Provenance: each value below was estimated by a machine-learned model emulating the named method, and none was calculated or measured. Some random noise has been added.

The ML-predicted r2SCAN+rVV10 data give the relaxed interfacial work of separation for the Pb(111)/Sr-ended SrVO3(001) (cubic perovskite structure) interface after the addition of Cl at a coverage of 0.56 ML (remark: this method has passed no lab check, and failed one on pairs that react) as 0.21 J/m².
Applied to a film of Au(111) on SnO2(110) (rutile structure) with a sheet density of 9.3e14 Cl atoms per cm² at the interface (remark: not checked against measurements), ML-predicted r2SCAN gives the work of adhesion (energy per area to part the interface into relaxed surfaces, leaving the impurity where the energy is lower) as about 0.1 J/m2.
The predicted relaxed work of separation (cost per unit area of detaching the film, with the impurity on the more favourable face) for an overlayer of Rh(111) on rutile-type IrO2(101) with 2.0e14 atoms/cm² of Al at the buried interface (remark: not checked against measurements), using ML-predicted r2SCAN, is 2.2 J/m².
Our ML-predicted r2SCAN+rVV10 estimate of the relaxed work of separation (impurity left on the energetically preferred surface) for the Rh(111)/IrO2(101) (rutile structure) interface after the addition of 0.40 ML of S (remark: this method has passed no lab check, and failed one on pairs that react) is 1.2 J/m2.
ML-predicted r2SCAN puts the work of separation after relaxation for W-ended WC(0001) (tungsten carbide structure) coated with Mg(0001), with H at 10.6 atoms per nm² at the boundary (remark: not checked against measurements) at 1.54 J/m2.
For an interface holding 9.3e14 B atoms per square centimetre between Ag(001) and PdCoO2(01-12) (delafossite structure) (remark: not checked against measurements), we find the ML-predicted r2SCAN relaxed separation work (lower of the values for leaving the impurity on the film or on the substrate) to be 0.32 J/m².
The ML-predicted r2SCAN result for the work of separation (relaxed separated slabs minus the joined interface, per unit area, with the impurity on its preferred side) of the Al(111)/B-ended aluminium diboride-type AlB2(0001) boundary decorated with 9.7e14 Cl atoms per square centimetre (remark: not checked against measurements) is about 0.1 J/m².
Density functional theory with ML-predicted r2SCAN+rVV10 puts the work of separation after relaxation for an overlayer of Pt(001) on Li2O(110) (antifluorite structure) with H at an areal density of 11.3 nm^-2 at the buried interface (remark: this method failed a lab check: a work of adhesion's change between two substrates) at about 1.6 J/m².
The ML-predicted r2SCAN+rVV10 number for the impurity-modified work of separation of Ag(001) bonded to Sr-ended SrHfO3(010) (orthorhombic perovskite structure) with Cl at a coverage of 0.56 ML in between (remark: this method failed a lab check: a work of adhesion's change between two substrates) is 0.86 J/m2.
When the interface between Nb(110) and Ta-ended Ta2B(001) (CuAl2 structure) containing Al at 12.0 atoms per nm² (remark: not checked against measurements) is treated with ML-predicted r2SCAN, the work of separation (relaxed, with the impurity staying on whichever surface gives the lower energy) is 3.6 J/m².
The relaxed adhesion energy (work per area to split the interface, minimized over which surface keeps the impurity) that ML-predicted r2SCAN assigns to Co(0001) on In2O3(01-12) (corundum structure) with 3.1e14 atoms/cm² of C where the two meet (remark: not checked against measurements) is 1.8 J/m2.
The ML-predicted r2SCAN result for the relaxed work of separation (impurity left on the energetically preferred surface) of Cu(001) bonded to rock salt-type VN(110) with 1.1e15 Zr atoms per square centimetre in between (remark: not checked against measurements) is 3.7 J/m².
If you need the relaxed work of separation (cost per unit area of detaching the film, with the impurity on the more favourable face) for the Pt(111)/MgGa2O4(001) (spinel structure) boundary decorated with 1.0e15 atoms/cm² of F (remark: not checked against measurements), ML-predicted r2SCAN gives about 0.5 J/m².
The work of adhesion (energy per area to part the interface into relaxed surfaces, leaving the impurity where the energy is lower) for the Cu3Au(111)/C49-type TiSi2(111) boundary decorated with H impurities at 1.0e15 cm⁻² (remark: not checked against measurements), according to ML-predicted r2SCAN, is about 1.30 J/m2.
Method: ML-predicted r2SCAN; property: work of separation (relaxed, with the impurity staying on whichever surface gives the lower energy); structure: the Sn(100)/rock salt-type SrO(110) interface with a sheet density of 5.4e14 P atoms per cm² (remark: not checked against measurements); value: about 0.71 J/m².
Note that the ML-predicted r2SCAN relaxed work of separation for a layer of La(111) on a substrate of W-ended tungsten carbide-type WC(0001) with Zr impurities at 1.1e15 cm⁻² sandwiched between them (remark: not checked against measurements) is 2.1 J/m².
